These calculated values have been blurred a little, so none is exact.

Approximate r2SCAN impurity segregation energy (interface minus bulk GaAs) for the Al0.25Ga0.75As/GaAs(001) heterojunction with an interfacial H interstitial (0.78×10¹⁴ atoms/cm²): 0.02 eV.
The approximate HSE06 value of the impurity segregation energy (interface minus bulk GaAs) for substitutional Fe on the Ga or In site at the In0.25Ga0.75As/GaAs(001) heterointerface (1.56×10¹⁴ atoms/cm²) is -0.15 eV.
Property: impurity segregation energy (interface minus bulk GaAs); system: substitutional Ge on the Ga or In site at the In0.5Ga0.5P/GaAs(001) heterointerface (1.56×10¹⁴ atoms/cm²); approximate r2SCAN value: -0.10 eV.
Approximate r2SCAN puts the impurity segregation energy (interface minus bulk Al0.25Ga0.75N) for In in place of Al or Ga at the interface of Al0.25Ga0.75N on GaN(0001) (2.85×10¹⁴ per cm²) at about 0.04 eV.
The table lists the approximate HSE06 segregation energy relative to bulk silicon for a substitutional C impurity (Ge or Si site) at the Ge-on-Si(001) interface (1.69×10¹⁴ atoms/cm²) as -0.1 eV.
